A machine-learned model estimated all of the following values to approximate the stated functional; they are not calculations or measurements. Some random noise has been added.

Method: ML-estimated HSE06; property: association energy (energy released on pairing, with all species neutral); structure: the 1NN complex of Al on the Si sublattice with Ru substituting for Si in Si (Fd-3m); value: 0.24 eV.
Next is a single vanadium interstitial added to a cluster of three Zn substituted next to a vacancy in silicon (remark: all defects neutral), where ML-estimated HSE06 puts the interstitial-to-cluster binding energy at 2.1 eV.
For reference, the ML-estimated r2SCAN best-site segregation energy (interface minus semiconductor interior) for a single S interstitial at the buried interface of TiN-covered Si(001) (remark: an idealized interface) is about -1.5 eV.
Within the ML-estimated r2SCAN approximation, the segregation energy (final minus initial energy as the dopant leaves the semiconductor interior for the best interface site) for an interstitial S atom located at the Si(001)/CuAl2 (relaxed from COD 9012196) boundary (remark: an idealized interface) takes the value about -2.7 eV.
For O at an interstitial site where Ni2B meets Ge(111) (remark: an idealized interface), we find the ML-estimated r2SCAN interface segregation energy to be -0.1 eV.
The short answer is that the ML-estimated r2SCAN segregation energy (minimum dopant energy over interface sites minus its energy within the semiconductor) for an interstitial N atom sitting between the amorphous Ti0.8Zr0.2O2 film and the Ge(001) surface (remark: an idealized interface; a learned potential made the glass) is -2.08 eV.
The short answer is that the ML-estimated HSE06 pair binding energy (neutral charge states, negative if unbound) for a single Au atom replacing Si and the Ti_i defect in adjacent positions in the silicon lattice is 2.08 eV.
Note on a pair of adjacent defects in GaAs (F-43m) comprising the N_As substitutional defect and an interstitial Hf atom: pair binding strength (energy by which the neutral pair lies below its separate neutral constituents) with ML-estimated HSE06 is about 1.2 eV.
For a system consisting of TiSi2(001) (C54 structure) coated with Sb(0001), with S at a coverage of 1.78 ML at the boundary (remark: this method has passed no lab check, and failed one on pairs that react), the ML-estimated r2SCAN+rVV10 work of separation (relaxed separated slabs minus the joined interface, per unit area, with the impurity on its preferred side) is 0.5 J/m2.
Entry for Sb(0001) deposited over a sheet density of 1.2e15 H atoms per cm² on monazite-type LaPO4(010) (remark: not checked against measurements): ML-estimated r2SCAN work of separation (relaxed, with the impurity staying on whichever surface gives the lower energy) = about 0.2 J/m².
System: the Au(111)/NbC(110) (rock salt structure) junction incorporating 7.1e14 F atoms per square centimetre (remark: this method has passed no lab check, and failed one on pairs that react); functional: ML-estimated r2SCAN+rVV10; work of separation after relaxation: about 0.4 J/m².
The table lists the ML-estimated HSE06 binding energy (cost of moving the two defects far apart, all species neutral) for a single Pt atom replacing Si paired with one Pt atom in place of a host Si atom at nearest-neighbour distance in silicon as 0.2 eV.
For the interfacial work of separation of RuSi(110) (caesium chloride structure) covered first with 0.46 ML of P and then with TiN(001) (remark: not checked against measurements), ML-estimated r2SCAN yields about 0.8 J/m2.
